| crystal | symmetry | theory | remark | result |
|---|---|---|---|---|
| Mo₃Ni₂K₂O₁₂ | P2₁3 | ML-r2SCAN+U | - | predicted change in the smallest direct energy gap per unit volumetric strain 1.69 eV |
| PtAu2MoO6 | P2/c | ML-r2SCAN | - | E_bind of the hole polaron 28 meV |
| Ba3Ga2HfO8 | P-3m1 | ML-r2SCAN | - | r2SCAN gap without SOC 4.46 eV |
| SnRa₆O₈ | I4̄m2 | ML-r2SCAN | - | absolute infrared intensity of the most intense band 2268 km/mol |
| Mg₈Zn₈CoAs₂Pd₂ | P2₁/m | ML-r2SCAN | - | vF,rms 5.13 ×10⁵ m/s |
| P63/mmc Co(0001) on F-43m GaAs(111)B | - | ML-r2SCAN+rVV10 | - | minimum distance across the interface d_min 2.33 angstrom |
| amorphous Al42Hf31Ti27 oxide | - | ML-r2SCAN+rVV10 | a learned potential made the glass | average bond length 1.959 angstrom |
| In₃Ir₂Sr₄ | C2/m | ML-r2SCAN | - | optical reflectivity R at 450 nm 43.1 % |